According to ML-r2SCAN, monoclinic TaTi$_5$C$_6$ (space group C2/m, #12) has a widest gap in the phonon density of states of 67 1/cm.

At the ML-r2SCAN+U level, trigonal CoMg$_4$O$_6$ (space group P321, #150) shows a widest gap in the phonon density of states of 3 1/cm.

At the ML-r2SCAN+U level, tetragonal Cr$_8$Fe$_3$MnO$_{16}$ (space group P$\bar{4}$m2, #115) shows a widest gap in the phonon density of states of 4 1/cm.

According to ML-r2SCAN, Ta2SiNi10 (space group P63/mmc) has a widest gap in the phonon density of states of 13 1/cm.

According to ML-r2SCAN, tetragonal TiCeN$_2$ (space group P4/mmm, #123) has a widest gap in the phonon density of states of 42 1/cm.

According to ML-r2SCAN+rVV10, orthorhombic CoK$_2$Se$_2$ (space group Ibam, #72) has a widest gap in the phonon density of states of 15 1/cm.

At the ML-r2SCAN level, monoclinic Y$_{15}$GdO$_{24}$ (space group C2, #5) shows a widest gap in the phonon density of states of 32 1/cm.

At the ML-r2SCAN+U+rVV10 level, trigonal VAlNaF$_6$ (space group P$\bar{3}$1c, #163) shows a widest gap in the phonon density of states of 34 1/cm.

At the ML-r2SCAN level, monoclinic VSr$_2$O$_4$F (space group C2/c, #15) shows a widest gap in the phonon density of states of 331 1/cm.

According to ML-r2SCAN+rVV10, monoclinic TaCuSr$_2$O$_6$ (space group C2/m, #12) has a widest gap in the phonon density of states of 66 1/cm.

According to ML-r2SCAN, GdSeF (space group P63/mmc) has a widest gap in the phonon density of states of 48 1/cm.

According to ML-r2SCAN+rVV10, tetragonal SnBaAs$_2$ (space group I$\bar{4}$2d, #122) has a widest gap in the phonon density of states of 17 1/cm.

According to ML-r2SCAN, rhombohedral NbBa$_3$NaO$_6$ (space group R$\bar{3}$c, #167) has a widest gap in the phonon density of states of 48 1/cm.

At the ML-r2SCAN level, rhombohedral LaSrNS (space group R3m, #160) shows a widest gap in the phonon density of states of 5 1/cm.

According to ML-r2SCAN+U, rhombohedral Fe$_2$LiKCs$_4$F$_{12}$ (space group R$\bar{3}$m, #166) has a widest gap in the phonon density of states of 65 1/cm.

At the ML-r2SCAN level, rhombohedral SnSc$_2$SrO$_6$ (space group R$\bar{3}$, #148) shows a widest gap in the phonon density of states of 13 1/cm.

According to ML-r2SCAN, tetragonal Sn$_2$Zn$_2$SrO$_7$ (space group I4/mmm, #139) has a widest gap in the phonon density of states of 18 1/cm.

According to ML-r2SCAN, monoclinic AlTeO$_4$Br (space group C2/c, #15) has a widest gap in the phonon density of states of 85 1/cm.

At the ML-r2SCAN+U level, LiNiAsO4 (space group Pnma) shows a widest gap in the phonon density of states of 203 1/cm.

According to ML-r2SCAN, orthorhombic SnZnCs$_2$ (space group Cmcm, #63) has a widest gap in the phonon density of states of 46 1/cm.

According to ML-r2SCAN, tetragonal Ag$_2$La$_2$O$_2$TeSe (space group P4mm, #99) has a widest gap in the phonon density of states of 36 1/cm.

According to ML-r2SCAN, tetragonal TiScSi (space group I4/mmm, #139) has a widest gap in the phonon density of states of 12 1/cm.

At the ML-r2SCAN level, cubic NbCrRa$_2$O$_6$ (space group Fm$\bar{3}$m, #225) shows a widest gap in the phonon density of states of 80 1/cm.

According to ML-r2SCAN+U, tetragonal Al$_8$Fe$_3$MgO$_{16}$ (space group P$\bar{4}$m2, #115) has a widest gap in the phonon density of states of 0 1/cm.